Estimates, from a fitted model

For each compound: ML-estimated volume per atom [Å^3]; ML-estimated shear modulus [GPa]; ML-estimated formation enthalpy [eV/atom]
Cd2ZnV2O8, 12.52, 38.6, -2.02
La2MnMoO6 (space group P-1, no. 2), 13.00, 58, -2.94
RbZrBiS4, 27.5, 17.5, -1.24
IrSi5O6, 13.59, 64, -2.27
RbNdF4, 16.76, 24.1, -3.96
BiSO3Cl, 17.35, 18.0, -1.27
Pt0.9Ni0.1, 14.68, 76, 0.00
Ti(CoGe)6, 12.92, 104, -0.30
MoH6Tb2SeCl3O, 15.69, 17.2, -1.30
Zr2P3Rh4, 14.56, 95, -1.14
LiSr4(CN2)3 (space group Im-3m), 15.87, 29.0, -0.86
Na2GaAgAs2, 22.5, 19.8, -0.43
Hf6H4CoO3, 11.41, 88, -1.48
Ni5Sn2P3, 13.85, 62, -0.46
KRbSO4, 16.49, 14.8, -2.12
K2Sb, 39.4, 7.7, -0.54
Cu8H2Cl2O3, 13.31, 14.1, -0.54
BaAg4Sb2, 24.3, 16.4, -0.34
BaHf2Se5, 26.7, 24.2, -1.73
Ag2Lu2GeS6, 21.2, 26.5, -1.20
BeGa2Se4, 22.2, 31.7, -0.81
Ag2PdSe2, 19.93, 14.7, -0.21
Ba5Cu6O12, 15.54, 37.3, -1.78
B7P2IC2ClO7, 16.31, 20.9, -1.53
Na2TiSi3O9, 12.06, 48.6, -2.99
CrHWSO7, 12.99, 25.8, -1.77
CH5P2SnBr3 (space group Pm-3m, no. 221), 19.11, 5.7, -0.31
Os3Pb, 16.00, 79, 0.51
CaVNO2, 13.03, 45.4, -2.32
AlCo2HO5, 8.77, 83, -1.88
Cd0.92Mn0.08H4C5N2O5, 10.90, 10.9, -0.66
C17Zr15N2O, 12.22, 163, -1.06